A fitted model's guesses for known or invented materials:

Sn(OH)Br (space group No. 114), (001) facet | ML-r²SCAN+rVV10 | ionization potential: 6.15 eV